Machine-learning estimates, not calculations

Task: estimate the ML-estimated DFT-HSE06 result for the Ba–Na complex (Ba_Sc–Na_i) in cubic scandium sesquioxide in Ia-3, cubic (remark: shallow levels aren't counted).
Answer: (0/2−) CTL below the CBM 0.03 eV